Machine-learning estimates for known or invented materials:

Q: What does ML-hybrid DFT (HSE06) give for Zn<sub>6</sub>MnScB<sub>6</sub>O<sub>18</sub> (P-1)?
A: The RI is 1.83.

Q: What does ML-DFT (r2SCAN) give for Rb3InV2O8 (P-3m1)?
A: The RI is 1.80.

Task: estimate the ML-hybrid DFT (HSE06) result for NiZnF<sub>5</sub> (P2<sub>1</sub>/c).
Answer: RI 1.68

Task: estimate the ML-hybrid DFT (HSE06) result for V<sub>7</sub>NbIn<sub>24</sub>O<sub>56</sub> (Fmm2).
Answer: RI 2.09

Task: estimate the ML-r2SCAN+U and HSE06 result for ScPdO3 (Pnma).
Answer: RI 2.88

Task: estimate the ML-hybrid DFT (HSE06) result for SrMgZn2Sn2F12 (P-31m).
Answer: RI 1.592

Task: estimate the ML-r2SCAN and HSE06 result for SrCu2O3 (Cmmm).
Answer: RI 2.16

Q: What does ML-hybrid DFT (HSE06) give for AlPrBaO<sub>4</sub> (P2<sub>1</sub>2<sub>1</sub>2<sub>1</sub>)?
A: The RI is 1.92.

Q: What does ML-DFT (r2SCAN) give for CaMg15Nb32O96 (C2)?
A: The RI is 2.15.

Q: What does ML-hybrid DFT (HSE06) give for cesium antimonide (P6<sub>3</sub>/mmc)?
A: The RI is 2.50.

Q: What does ML-hybrid DFT (HSE06) give for Al3InSn2S2 (C2/c)?
A: The RI is 3.43.

Q: What does ML-r2SCAN+U and HSE06 give for CrV<sub>3</sub>P<sub>6</sub>O<sub>24</sub> (R3)?
A: The RI is 2.12.

Task: estimate the ML-hybrid DFT (HSE06) result for KRb2NaB4Br16 (Cm).
Answer: RI 1.69

Task: estimate the ML-hybrid DFT (HSE06) result for SrYPTe (Iba2).
Answer: RI 2.75

Task: estimate the ML-hybrid DFT (HSE06) result for InCl2 (Pnna).
Answer: RI 1.85

Q: What does ML-r2SCAN and r2SCAN+rVV10 give for La<sub>4</sub>B<sub>2</sub>Te<sub>2</sub>W<sub>3</sub>O<sub>24</sub> (P-1)?
A: The RI is 1.95.